Estimates for ideal, clean interfaces

Calculations on P4/mmm CuAu(101) on Pm-3m HoHg(100) with ML-estimated r2SCAN+rVV10 yield a work of interfacial separation of 3.01 J m-2.

Calculations on Pnnm CuSe2(101) on F-43m GaP(100) with ML-estimated r2SCAN+rVV10 (remark: this method failed a lab check: work of separation) yield a work of interfacial separation of 0.78 J m-2.

Calculations on Au(111) on K₃As(0001) with ML-estimated r2SCAN+rVV10 (remark: this method failed a lab check: work of separation) yield a work of interfacial separation of 0.83 J m-2.

Calculations on Pm-3n Mo3Ga(110) on Pnma Sr3GeO(100) with ML-estimated r2SCAN+rVV10 (remark: this method failed a lab check: work of separation) yield a work of interfacial separation of 2.28 J m-2.

With ML-estimated r2SCAN+rVV10, we obtain for Cmcm YSi(111) on Im-3m W(110) a work of interfacial separation of 3.5 J m-2.

Calculations on KBr(110) on ZnWO₄(010) with ML-estimated r2SCAN+rVV10 yield a work of interfacial separation of 0.41 J m-2.

With ML-estimated r2SCAN+rVV10, we obtain for ThP(100) on La₂O₂S(0001) (remark: this method failed a lab check: work of separation) a work of interfacial separation of 1.11 J m-2.

With ML-estimated r2SCAN+rVV10, we obtain for IrO₂(110) on NbB(001) a work of interfacial separation of 4.17 J m-2.

With ML-estimated r2SCAN+rVV10, we obtain for AlB₂(0001) on Ti₂N(110) a work of interfacial separation of 4.82 J m-2.

Calculations on LaNi₂(111) on Sr(0001) with ML-estimated r2SCAN+rVV10 yield a work of interfacial separation of 1.23 J m-2.

Calculations on CuPd(110) on CoSi(110) (FeSi structure) with ML-estimated r2SCAN+rVV10 (remark: this method has passed no lab check, and failed one on pairs that react) yield a work of separation (WoS) of 3.57 J m-2.

With ML-estimated r2SCAN+rVV10, we obtain for IrGe(001) on YB₂(10-10) a work of interfacial separation of 3.78 J m-2.

With ML-estimated r2SCAN+rVV10, we obtain for NiSi₃P₄(100) on CdP₂(010) a work of interfacial separation of 1.26 J m-2.

With ML-estimated r2SCAN+rVV10, we obtain for YB₁₂(111) on ZrB₁₂(111) a work of interfacial separation of 5.63 J m-2.

Calculations on AlP(110) on NaBr(100) with ML-estimated r2SCAN+rVV10 yield a work of interfacial separation of 0.24 J m-2.

With ML-estimated r2SCAN+rVV10, we obtain for NbAu₂(10-11) on RbTbSe₂(10-14) (remark: this method failed a lab check: work of separation) a work of interfacial separation of 1.16 J m-2.

Calculations on WP₂(010) on PtSe₂(0001) with ML-estimated r2SCAN+rVV10 yield a work of interfacial separation of 0.35 J m-2.

Calculations on Th(111) on Pd₂B(010) with ML-estimated r2SCAN+rVV10 yield a work of interfacial separation of 3.34 J m-2.

Calculations on SnF₃(111) on AlN(0001)A with ML-estimated r2SCAN+rVV10 yield a work of interfacial separation of 2.33 J m-2.

With ML-estimated r2SCAN+rVV10, we obtain for Ir(111) on BaMoO₄(101) (remark: this method failed a lab check: work of separation) a work of interfacial separation of 0.78 J m-2.

With ML-estimated r2SCAN+rVV10, we obtain for Nb₃Ge(111) on Nb(111) a work of interfacial separation of 4.09 J m-2.

Calculations on SrN₆(011) on XeF₂(101) with ML-estimated r2SCAN+rVV10 yield a work of interfacial separation of 0.32 J m-2.

Calculations on RhSi(100) on TiN(100) with ML-estimated r2SCAN+rVV10 yield a work of interfacial separation of 1.75 J m-2.

Calculations on CoSi(111) on Zr(10-10) with ML-estimated r2SCAN+rVV10 yield a work of interfacial separation of 4.87 J m-2.

Calculations on BP(110) on SrTa₂O₆(100) with ML-estimated r2SCAN+rVV10 yield a work of interfacial separation of 1.21 J m-2.

Calculations on CuGaTe₂(110) on CaZnF₄(101) with ML-estimated r2SCAN+rVV10 yield a work of interfacial separation of 0.5 J m-2.

Calculations on Fd-3m ScNi2(110) on P213 RuSi(110) with ML-estimated r2SCAN+rVV10 (remark: this method failed a lab check: work of separation) yield a work of interfacial separation of 5.12 J m-2.

With ML-estimated r2SCAN+rVV10, we obtain for CaS(100) on SrCN₂(01-12) a work of interfacial separation of 0.85 J m-2.

With ML-estimated r2SCAN+rVV10, we obtain for Ti(10-10) on In₂Ge₂O₇(110) (remark: this method failed a lab check: work of separation) a work of interfacial separation of 4.45 J m-2.

With ML-estimated r2SCAN+rVV10, we obtain for Au(110) on NbGa₃(001) a work of interfacial separation of 2.51 J m-2.

Calculations on Co₂Si(100) on HfSi(001) with ML-estimated r2SCAN+rVV10 yield a work of interfacial separation of 5.02 J m-2.

Calculations on CoAl(110) on TaC(110) (rock salt structure) with ML-estimated r2SCAN+rVV10 (remark: this method has passed no lab check, and failed one on pairs that react) yield a work of separation (WoS) of 4.15 J m-2.